Output of a DFT surrogate for known or invented materials (not calculations)

With ML-r²SCAN, we obtain for Nb2V3Au (P63/mmc) an imaginary part of the dielectric function at 633 nm of 30. With ML-r²SCAN, we obtain for Ca3PtO6 (R-3, no. 148) an imaginary part of the dielectric function at 633 nm of 2. With ML-r²SCAN, we obtain for Zn2Pd4InSb (R-3m) an imaginary part of the dielectric function at 633 nm of 7. With ML-r²SCAN, we obtain for Pd9Si2Te (P4/mmm) an imaginary part of the dielectric function at 633 nm of 33. With ML-r²SCAN, we obtain for Th2SbTe (R-3m, no. 166) an imaginary part of the dielectric function at 633 nm of 5. Calculations on VReSi4 (Cmc21, no. 36) with ML-r²SCAN yield an imaginary part of the dielectric function at 633 nm of 14. Calculations on Hf6IrSn (R-3, no. 148) with ML-r²SCAN yield an imaginary part of the dielectric function at 633 nm of 24. Calculations on ScCuSbO (Amm2, no. 38) with ML-r²SCAN yield an imaginary part of the dielectric function at 633 nm of 8. Calculations on CeCoGa (C2/m) with ML-r²SCAN yield an imaginary part of the dielectric function at 633 nm of 21. With ML-r²SCAN, we obtain for PuIrGe2 (Immm, no. 71) an imaginary part of the dielectric function at 633 nm of 17. Calculations on MgPt3Si2 (C2/m) with ML-r²SCAN yield an imaginary part of the dielectric function at 633 nm of 19. Calculations on Mg3Sn3Ga2B (P-62m, no. 189) with ML-r²SCAN yield an imaginary part of the dielectric function at 633 nm of 34. Calculations on Ta2CuPd6 (C2/m, no. 12) with ML-r²SCAN yield an imaginary part of the dielectric function at 633 nm of 26. Calculations on Ag6RuSn2 (P-62m, no. 189) with ML-r²SCAN yield an imaginary part of the dielectric function at 633 nm of 20. Calculations on Ca8MgMn3NiRh3 (P-31m, no. 162) with ML-r²SCAN yield an imaginary part of the dielectric function at 633 nm of 13. Calculations on Au2URh4Ga (Fmm2, no. 42) with ML-r²SCAN yield an imaginary part of the dielectric function at 633 nm of 28.